Cu₂Se₄W in P4̄2m by ML-hybrid DFT (HSE06) -> refr. index 2.49
CoO₄V in C2/c by ML-DFT (r2SCAN) -> refr. index 2.60
Al₄Bi₂O₂₇Rb₆Si₆ in Imma by ML-DFT (r2SCAN) -> refr. index 1.652
CaPo₆SrTi₂ in Pmn2₁ by ML-r²SCANh, of the electrons alone, at long wavelengths -> refr. index 3.73
Ac₄CaO₁₅Ti₄ in P3̄c1 by ML-PBEsol, of the electrons alone, at long wavelengths -> refr. index 2.45
AuFe₃In₂KO₁₀Zn₃ in C2/c by ML-DFT (r2SCAN) -> refr. index 2.32
LaO₄Ta in I4₁/a by ML-DFT (r2SCAN) -> refr. index 2.02
Ba₃CuO₉Ta₂ in C2/m by ML-hybrid DFT (HSE06) -> refr. index 2.07
InMg₂N₄P in Pc by ML-hybrid DFT (HSE06) -> refr. index 2.10
B₆Mg₄O₁₃ in I4̄3m by ML-r²SCAN, of the electrons alone, at long wavelengths -> refr. index 1.640
CdMgF4 in I41/a by ML-hybrid DFT (HSE06) -> refr. index 1.493
Cs3KCo2Ge2S8 in P-1 by ML-hybrid DFT (HSE06) -> refr. index 1.98
Lu11Y5O24 in C2 by ML-hybrid DFT (HSE06) -> refr. index 1.90
Cr₂Se₄Sr in P2/m by ML-hybrid DFT (HSE06) -> refr. index 2.75
Ba₅SSeTe₃ in P2₁2₁2₁ by ML-hybrid DFT (HSE06) -> refr. index 2.26
Ga₃MoO₁₂Pd₃ in P2₁2₁2₁ by ML-hybrid DFT (HSE06) -> refr. index 2.60
B₂CuO₄ in P3m1 by ML-r²SCAN+U and HSE06 -> refr. index 1.81
Sb₄Ti₃ in P6₃/m by ML-r²SCAN, of the electrons alone, at long wavelengths -> refr. index 4.88
B₂MgO₆Sn in P2₁/c by ML-r²SCANh, of the electrons alone, at long wavelengths -> refr. index 1.77
N₂Te in C2 by ML-hybrid DFT (HSE06) -> refr. index 2.53
Ca2Lu2Be2O7 in Cmmm by ML-DFT (r2SCAN) -> refr. index 1.90
Ca₄CrFe₃O₁₀ in P1̄ by ML-hybrid DFT (HSE06) -> refr. index 2.11
Nb3Si3Ag3S5O10 in P2/m by ML-hybrid DFT (HSE06) -> refr. index 2.18
CaMg₂O₆S₃Se₃ in Immm by ML-hybrid DFT (HSE06) -> refr. index 2.01
AgInSTe in Cc by ML-r²SCAN and r²SCAN+rVV10 -> refr. index 2.89
ErLiO₆Ti₂ in Pmc2₁ by ML-r²SCAN, of the electrons alone, at long wavelengths -> refr. index 2.27
Be₂N₂O₂Zn₃ in R3̄m by ML-HSE06, of the electrons alone, at long wavelengths -> refr. index 2.05
CaF₈MgZn₂ in I4̄ by ML-hybrid DFT (HSE06) -> refr. index 1.464
B₄C₄N₁₀NiSe₃ in Pnnm by ML-hybrid DFT (HSE06) -> refr. index 1.90
RuSeO4 in P21/c by ML-hybrid DFT (HSE06) -> refr. index 2.52
HfO₃Ra in Pm3̄m by ML-DFT (r2SCAN) -> refr. index 2.10
Ba6Cd6Te3H6O26 in P-1 by ML-DFT (r2SCAN) -> refr. index 1.89